A fitted model's guesses for real and hypothetical materials

| compound | theory | remark | result |
|---|---|---|---|
| a-Hf₀.₈Ti₀.₂O₁.₄₅N₀.₃₆/gallium nitride insulator-semiconductor interface | ML-r²SCAN with hybrid band edges | a learned potential made the glass; this method failed a lab check | conduction band offset (Hf₀.₈Ti₀.₂O₁.₄₅N₀.₃₆ relative to GaN) 0.91 eV |
| a-Ba₂Ga₂O₅/gallium nitride insulator-semiconductor interface | ML-r²SCAN with hybrid band edges | a learned potential made the glass; this method failed a lab check | conduction band offset (Ba₂Ga₂O₅ relative to GaN) 1.18 eV |
| a-Al₀.₅Ti₀.₅O₁.₂₇N₀.₃₂/monolayer molybdenum diselenide insulator-semiconductor interface | ML-r²SCAN with hybrid band edges | a learned potential made the glass; this method failed a lab check | conduction band offset (Al₀.₅Ti₀.₅O₁.₂₇N₀.₃₂ relative to MoSe₂) 0.49 eV |
| amorphous B0.7La0.3O1.5 on InGaP2 | ML-r²SCAN with hybrid band edges | a learned potential made the glass; this method failed a lab check | conduction band offset (B₀.₇La₀.₃O₁.₅ relative to InGaP₂) 3.15 eV |